Estimates, from a fitted model

ML-estimated mean atomic volume [Å³]
Si₈H₁₀BrN₃O: 15.13
ZnNaN: 12.94
Rb4Ag6S5: 25.9
Tl2CoI3: 34.3
Pd₃Ag₂Se₄: 19.64
Bi₂MgCa₃O: 24.8
silver indium molybdate: 13.01
Rh₂Mg₂La: 20.3
MgSiNi2: 12.10
Ce₅KCl₁₀O₂: 25.0
AsH₇C₃SN₂O₄: 10.47
Pr₂Ge₂S₂O₃: 18.40
C2/m Ni3Bi2Te2: 21.3
CdO₀.₉₆Cl₀.₀₄: 13.35
MnGeC₅Br₃O₅: 21.6
SrGe3Cu: 20.0